Surrogate-model predictions

Q: What does ML-estimated r²SCAN+rVV10 give for an Ag(001) coating on MoN(0001) (δ-MoN structure) (remark: this method has passed no lab check, and failed one on pairs that react)?
A: The separation work is 1.87 J m⁻².

Q: What does ML-estimated r²SCAN+rVV10 give for a film of PdGe(011) (Pnma) on Ca2PI(0001) (R-3m) (remark: this method failed a lab check: work of separation)?
A: The ideal work of separation (W_sep) is 0.3 J m⁻².

Q: What does ML-estimated r²SCAN+rVV10 give for a film of Hf3Te2(001) (I4/mmm) on YSi2(10-11) (P6/mmm)?
A: The ideal work of separation (W_sep) is 0.45 J m⁻².

Task: estimate the ML-estimated r²SCAN+rVV10 result for Fm-3m Ni(110) on Fm-3m ErSb(100).
Answer: ideal work of separation (W_sep) 2.63 J m⁻²